Estimates for ideal, clean interfaces

1. tetragonal Zr₅Te₄(110) with a tetragonal Co₂B(101) overlayer: ML-predicted r2SCAN+rVV10 interfacial work of separation 2.25 J/m^2
2. cubic ZrRh₃(100) with a TiSi₂(010) [Cmcm] overlayer: ML-predicted r2SCAN+rVV10 interfacial work of separation 5.36 J/m^2
3. film of Al(111) on PbWO₄(001) (scheelite structure): ML-predicted r2SCAN+rVV10 (remark: this method failed a lab check: a work of adhesion's change between two substrates) interfacial work of separation 0.95 J/m^2
4. orthorhombic Sn₂S₃(001) with a rhombohedral LaCuO₂(01-12) overlayer: ML-predicted r2SCAN+rVV10 interfacial work of separation 0.48 J/m^2
5. trigonal ZrTe₂(0001) with a cubic TbHg(110) overlayer: ML-predicted r2SCAN+rVV10 interfacial work of separation 1.31 J/m^2
6. Pm-3m AuZn(100) on I4/mcm Cr5B3(112): ML-predicted r2SCAN+rVV10 interfacial work of separation 3.64 J/m^2
7. Pm-3m VTc(111) on P63/mmc MnTe(0001): ML-predicted r2SCAN+rVV10 (remark: this method failed a lab check: work of separation) interfacial work of separation 2.27 J/m^2
8. P-3m1 MgI2(0001) on P-1 CaGe2O5(10-1): ML-predicted r2SCAN+rVV10 interfacial work of separation 0.33 J/m^2
9. Pm-3m NdCd(110) on Fdd2 Au2O3(010): ML-predicted r2SCAN+rVV10 (remark: this method failed a lab check: work of separation) interfacial work of separation 4.95 J/m^2
10. Pm-3m PrCd(110) on P3221 SiO2(01-11): ML-predicted r2SCAN+rVV10 (remark: this method failed a lab check: work of separation) interfacial work of separation 1.82 J/m^2
11. cubic pyrochlore Ca₂Ta₂O₇(110) with a cubic Laves phase YRh₂(110) overlayer: ML-predicted r2SCAN+rVV10 (remark: this method failed a lab check: work of separation) interfacial work of separation 1.19 J/m^2
12. orthorhombic Sr₂SnS₄(100) with a hexagonal CdS(11-20) overlayer: ML-predicted r2SCAN+rVV10 interfacial work of separation 0.5 J/m^2
13. CaF2-type NiSi₂(110) with a B1 ThSe(100) overlayer: ML-predicted r2SCAN+rVV10 interfacial work of separation 1.87 J/m^2
14. monoclinic ZnV₂O₆(001) with an orthorhombic Mo₂C(111) overlayer: ML-predicted r2SCAN+rVV10 (remark: this method failed a lab check: work of separation) interfacial work of separation 2.05 J/m^2
15. Fm-3m YB12(100) on Ia-3 Ho2O3(100): ML-predicted r2SCAN+rVV10 (remark: this method failed a lab check: work of separation) interfacial work of separation 1.47 J/m^2
16. I4/mmm Pt2Si(101) on R-3m RbTmO2(0001): ML-predicted r2SCAN+rVV10 (remark: this method failed a lab check: work of separation) interfacial work of separation 0.54 J/m^2